Learned estimates of DFT results for materials that may not exist:

We ran ML-r²SCAN+rVV10 on the As_Au–Au_As double antisite in Sr3Au2As4 in C2/m (charge: 0) and found that its energy to exchange two nearby atoms is 0.9 eV.
We ran ML-r²SCAN+rVV10 on trigonal Ge2As2Te5(0001) on rhombohedral BaGeF6(11-20) (remark: this method failed a lab check) and found that its work of separation is 0.2 J/m².
When Mo3GaC2 in Pmm2 is calculated with ML-DFT (r2SCAN), the predicted band gap is 0.0 eV.
We ran an ML model of a learned potential on amorphous GeSiS (atomic ratio Ge:Si:S = 28:12:60) and found that its density is 2.6 g/cm³.
We ran ML-r²SCAN+rVV10 on amorphous BN:H (38 at.% B, 47 at.% N and 15 at.% H, 2.543 g/cm3) (remark: a learned potential made the glass) and found that its Young's modulus is 277 GPa.
When the dilute limit of Ag doping in chromium (Cr) in Im-3m is calculated with ML-DFT (r2SCAN), the heat of solution from its element is 1.9 eV.
When amorphous GeAsSbTeSe (atomic ratio Ge:As:Sb:Te:Se = 8:25:26:27:14) is calculated with an ML model of a learned potential, the density is 5.4 g/cm³.
We ran ML-DFT (r2SCAN) on amorphous Mg50Al30Ta17Si3 oxide (remark: a learned potential made the glass) and found that its formation energy is -3.0 eV/atom.
When a (010) slab of Cs3NbTeS3 in P-1 is calculated with ML-r²SCAN+rVV10, the ionization energy is 4.1 eV.
When a-SiO2/a-HfO2 (oxide layer: 75% Ti + 25% Gd) is calculated with ML-DFT (r2SCAN) (remark: a learned potential made the glass; this method failed a lab check; the HfO2 is largely crystalline), the threshold shift is -0.14 V.
We ran ML-r²SCAN+rVV10 with HSE06 band edges on tetragonal KAlF4(102) deposited on rhombohedral RbIO3(11-20) and found that its valence offset (film less substrate) is -3.4 eV.
We ran ML-r²SCAN+rVV10 with HSE06 band edges on tetragonal SrHBr(001) deposited on SiO2(100) [I-42d] and found that its valence offset (film less substrate) is 3.0 eV.
When amorphous Al52Ca30Si18 oxide is calculated with ML-r²SCAN+rVV10 (remark: a learned potential made the glass), the formation energy is -3.2 eV/atom.
When N on Po's site in CaLaCuTePo2 in Cmcm is calculated with ML-hybrid DFT (HSE06) (remark: further charges may be stable), the transition level above valence band (0/-1) is 0.0 eV.
When C6H4CuN6O4 in C2/m is calculated with ML-HSE06, on the structure from r²SCAN+U, the electronic permittivity is 3.0.
We ran ML-DFT (r2SCAN) on BaSn2B6O12 in Pbcn and found that its bulk modulus is 37 GPa.